ML-r2SCAN+rVV10 gives Pb2TiO6 in P2/c a B of 144 GPa.
ML-DFT-r2SCAN gives ZnCdCl$_2$F$_2$ in #81 a vibrational Helmholtz free energy at 200 K of 11.2 meV per atom.